Output of a DFT surrogate for known or invented materials (not calculations).

[ML-r2SCAN+rVV10 shifted to the HSE06 gap] Cs2RbCaCl5 (space group Cmc2_1): predicted blueshift of the absorption onset from the bandgap = 0.141 eV
[ML-r2SCAN+U shifted to the HSE06 gap] Sr2ScFePo2O12 (space group P-1): predicted blueshift of the absorption onset from the bandgap = 0.187 eV
[ML-r2SCAN shifted to the HSE06 gap] Li3AlSiO5 (space group Pna21): predicted blueshift of the absorption onset from the bandgap = 0.500 eV
[ML-r2SCAN shifted to the HSE06 gap + SOC] Na4Al2BiSb (space group Amm2): predicted blueshift of the absorption onset from the bandgap = 0.305 eV
[ML-r2SCAN shifted to the HSE06 gap] AgNpO2(TeO3) (space group P2_1/c): predicted blueshift of the absorption onset from the bandgap = 0.057 eV
[ML-r2SCAN shifted to the HSE06 gap] CsNbO2F2 (space group Amm2): predicted blueshift of the absorption onset from the bandgap = 0.553 eV
[ML-r2SCAN+rVV10 shifted to the HSE06 gap] Cs6Ba4Cu12Se13 (space group Im-3): predicted blueshift of the absorption onset from the bandgap = 0.107 eV
[ML-r2SCAN shifted to the HSE06 gap + SOC] La2Cu2O5 (space group C2/m): predicted blueshift of the absorption onset from the bandgap = 0.156 eV
[ML-r2SCAN shifted to the HSE06 gap] Gd3C3N6Cl2F (space group C2/c): predicted blueshift of the absorption onset from the bandgap = 0.123 eV
[ML-r2SCAN+U shifted to the HSE06 gap] monoclinic CeNbO4: predicted blueshift of the absorption onset from the bandgap = 0.176 eV
[ML-r2SCAN shifted to the HSE06 gap] AgScF4 (space group P2_1/c): predicted blueshift of the absorption onset from the bandgap = 0.714 eV
[ML-r2SCAN+rVV10 shifted to the HSE06 gap] Zn2H12Cl4HgN2O (space group P2_1/m): predicted blueshift of the absorption onset from the bandgap = 0.270 eV
[ML-r2SCAN shifted to the HSE06 gap] RbCsIn2O2 (space group Cm): predicted blueshift of the absorption onset from the bandgap = 0.485 eV
[ML-r2SCAN+rVV10 shifted to the HSE06 gap] Ag3TePd2I9 (space group P-1): predicted blueshift of the absorption onset from the bandgap = 0.167 eV
[ML-r2SCAN+rVV10 shifted to the HSE06 gap] CsTlMnAt4 (space group P2_1/m): predicted blueshift of the absorption onset from the bandgap = 0.133 eV
[ML-r2SCAN+rVV10 shifted to the HSE06 gap] BaBeBiH (space group P3m1): predicted blueshift of the absorption onset from the bandgap = 0.518 eV
[ML-r2SCAN shifted to the HSE06 gap] Ca3Mg3Te2O12 (space group Ia-3d): predicted blueshift of the absorption onset from the bandgap = 0.392 eV
[ML-r2SCAN+rVV10 shifted to the HSE06 gap] SeF6 (space group C2/m): predicted blueshift of the absorption onset from the bandgap = 0.500 eV
[ML-r2SCAN+rVV10 shifted to the HSE06 gap] Cd(PF6)2 (space group P-4m2): predicted blueshift of the absorption onset from the bandgap = 0.687 eV
[ML-r2SCAN shifted to the HSE06 gap] SrIrWO6 (space group P312): predicted blueshift of the absorption onset from the bandgap = 0.082 eV
[ML-r2SCAN+rVV10 shifted to the HSE06 gap] Rb2CsTaSe4 (space group I-42m): predicted blueshift of the absorption onset from the bandgap = 0.037 eV
[ML-r2SCAN+rVV10 shifted to the HSE06 gap] C22H30N12PtO8 (space group P-1): predicted blueshift of the absorption onset from the bandgap = 0.094 eV
[ML-r2SCAN shifted to the HSE06 gap] Ag2ScRuO5 (space group P2/c): predicted blueshift of the absorption onset from the bandgap = 0.118 eV
[ML-r2SCAN shifted to the HSE06 gap + SOC] P2Ge2S (space group Pnma): predicted blueshift of the absorption onset from the bandgap = 0.448 eV
[ML-r2SCAN shifted to the HSE06 gap] BaAl2H3F5 (space group P21): predicted blueshift of the absorption onset from the bandgap = 0.302 eV
[ML-r2SCAN shifted to the HSE06 gap] Na2BaZnAs2 (space group Pmc2_1): predicted blueshift of the absorption onset from the bandgap = 0.118 eV
[ML-r2SCAN shifted to the HSE06 gap] Rb4TlIn3O8 (space group R-3m): predicted blueshift of the absorption onset from the bandgap = 0.575 eV
[ML-r2SCAN shifted to the HSE06 gap] Sc(SiO3)2 (space group P2_1/c): predicted blueshift of the absorption onset from the bandgap = 0.055 eV
[ML-r2SCAN+rVV10 shifted to the HSE06 gap] Sn7H14BrN10NdO6 (space group C2/c) (remark: 4f levels left out): predicted blueshift of the absorption onset from the bandgap = 0.280 eV
[ML-r2SCAN+rVV10 shifted to the HSE06 gap] CsK2Ag3P2 (space group R-3m): predicted blueshift of the absorption onset from the bandgap = 0.032 eV
[ML-r2SCAN+rVV10 shifted to the HSE06 gap] C14H10N2O4CoS4 (space group P-1): predicted blueshift of the absorption onset from the bandgap = 0.069 eV
[ML-r2SCAN shifted to the HSE06 gap] Hg7As6Br4 (space group P21/c): predicted blueshift of the absorption onset from the bandgap = 0.258 eV